Estimated by a model fitted to DFT

1. α-Al2O3, interstitial C and Fe occupying one Al site side by side: ML-HSE06 binding energy (positive if they attract) (between neutral defects) 1.38 eV
2. diamond, Ru_C–V_C complex in the -1 charge state: ML-r2SCAN rate-limiting migration barrier 7.58 eV
3. polar orthorhombic HfO2, K at an interstitial site as a nearest neighbour of an extra H atom between lattice sites: ML-HSE06 (remark: shallow levels aren't counted) transition level for +2/0 relative to the VBM 3.79 eV
4. zinc-blende BN, Cd_B-H_i complex: surrogate HSE06 (remark: shallow levels aren't counted) 0/-2 level relative to the VBM 5.07 eV
5. tetragonal ZrO2, mobile interstitial In [+1]: ML-predicted HSE06 migration barrier 1.41 eV
6. hcp Co, Sb_Co-V_Co pair: ML-predicted r2SCAN migration barrier 0.9 eV
7. WS2 [P63/mmc], interstitial Cl diffusion, bulk 2H, charge +1: surrogate HSE06 energy barrier for diffusion (excluding formation) 0.66 eV
8. sinoite (Si2N2O), vacancy on the Si sublattice with the Na_i defect as its nearest neighbour: surrogate HSE06 pair binding energy (v_Si(-1) + Na_i(+1) → v_Si–Na_i(0)) 2.63 eV
9. ZnTe, F(Te) diffusing via V(Te) carrying total charge -1, zinc-blende: ML-predicted HSE06 long-range migration barrier 2.13 eV
10. hafnon, HfSiO4, complex of Cl occupying one O site and the Al_Si substitutional defect at nearest-neighbour separation: surrogate HSE06 (remark: shallow levels aren't counted) +3/+2 ionization level above the VBM 0.25 eV
11. beta-Ga2O3 [C2/m], Hf at a site normally held by Ga next to the Fe-on-Ga substitution: ML-predicted HSE06 (remark: shallow levels aren't counted) transition level for +1/0 relative to the VBM 3.24 eV
12. GaP, I(P) diffusing via V(P) with charge +3, zinc-blende: ML-estimated r2SCAN rate-limiting migration barrier 2.84 eV
13. bixbyite Sc2O3, complex of the S_O substitutional defect and Se occupying one O site at nearest-neighbour separation: surrogate HSE06 (remark: shallow levels aren't counted) transition level below conduction band (-1/-2) 0.05 eV
14. wurtzite ZnO, arsenic replacing an oxygen atom next to substitutional gallium on the zinc sublattice: ML-estimated HSE06 (remark: shallow levels aren't counted) transition level below conduction band (+2/+1) 2.26 eV
15. crystalline InGaZnO4, with Ga and Zn ordered in rows, W_Zn-H_i pair: surrogate HSE06 binding energy of the +1 complex -0.07 eV
16. 4H-SiC, nearest-neighbor pair of substitutional zinc on the carbon sublattice and scandium on the carbon site: surrogate HSE06 association energy for Sc_C(-1) + Zn_C(-2) → Sc_C–Zn_C(-3) -0.57 eV
17. rutile TiO2, F_O–V_O complex [+1]: ML-HSE06 migration energy 1.85 eV
18. rock-salt MgO, Zr on Mg's site next to a vacancy of O: surrogate HSE06 defect-pair binding energy for Zr_Mg(+1) + v_O(0) → Zr_Mg–v_O(+1) 0.6 eV
19. ZnSe, 0 state of diffusing Be interstitials, zinc-blende: estimated r2SCAN migration barrier 0.73 eV
20. molybdenite (MoS2) [P63/mmc], rhenium at a molybdenum site next to tin substituting for molybdenum: ML-estimated HSE06 binding energy for Re_Mo(+1) + Sn_Mo(-1) → Re_Mo–Sn_Mo(0) 0.43 eV
21. silicon, 1NN complex of substitutional S on the Si site with a single Cu interstitial: surrogate HSE06 (remark: shallow levels aren't counted) transition level for +1/0 relative to the VBM 0.83 eV
22. zinc-blende SiGe, Ge monovacancy directly beside the K interstitial, an ordered alloy: ML-estimated HSE06 reaction energy gain for v_Ge(-3) + K_i(+1) → v_Ge–K_i(-2) 1.83 eV
23. α-SnO, Al_Sn substitutional defect adjacent to the Y-on-Sn substitution: surrogate HSE06 binding energy (positive if they attract) (between neutral defects) 0.64 eV
24. GaN [P63mc], migration of interstitial Te, wurtzite, charge +2: surrogate HSE06 migration enthalpy 1.31 eV
25. quartz (SiO2) [P3221], nearest-neighbour configuration of the C_i defect and the H interstitial: ML-estimated HSE06 association energy for C_i(+2) + H_i(+1) → C_i–H_i(+3) -1.65 eV
26. AlAs [F-43m], +2 state of C atom at an interstitial site, zinc-blende: ML-predicted r2SCAN energy barrier for diffusion (excluding formation) 0.87 eV
27. β-Si3N4, nearest-neighbour configuration of one Se atom in place of a host N atom and K substituting for Si: surrogate HSE06 equilibrium binding energy at mid-gap 2.5 eV
28. c-In2O3, nearest-neighbour configuration of Be at a site normally held by In and Si at a site normally held by O: estimated HSE06 E_B (neutral) 3.16 eV
29. zinc-blende InP, Ba_In substitutional defect with O on the P sublattice as its nearest neighbour: estimated HSE06 binding energy (positive if they attract) (between neutral defects) 2.35 eV
30. Hf0.5Zr0.5O2 in hafnia's polar orthorhombic form, with Hf and Zr in alternate (001) planes, Sc_Zr substitution paired with a Zr atom occupying a Hf site: ML-estimated HSE06 (remark: shallow levels aren't counted) thermodynamic -2/-3 level above the valence band 5.56 eV
31. Nb, In on Nb moving with a neighbouring V_Nb, bcc: ML-r2SCAN migration barrier 1.07 eV
32. TiN, Hf_N–V_N complex, rock-salt: ML-estimated r2SCAN long-range migration barrier 3.96 eV